Surrogate-model predictions

Fm-3m Pb(100) on Cc Ga2S3(010) by surrogate r²SCAN+rVV10 (remark: this method failed a lab check: work of separation) => W$_{sep}$ 0.56 J/m²
Pnma Cr$_3$C$_2$ (001) on top of P4/nmm ThOS (001) by surrogate r²SCAN+rVV10 (remark: this method failed a lab check: work of separation) => W$_{sep}$ 2.07 J/m²
P6$_3$/mmc AlTi$_4$N$_3$ (0001) on top of Pm-3n Nb$_3$Sn (110) by surrogate r²SCAN+rVV10 => W$_{sep}$ 4.07 J/m²
Pm-3m ZrRu (110) on top of P-62m CaAgAs (10-10) by surrogate r²SCAN+rVV10 (remark: this method failed a lab check: work of separation) => W$_{sep}$ 2.66 J/m²